* CaYTi2O6 (P21/m): ML-r2SCAN+U mh* 6.4 mₑ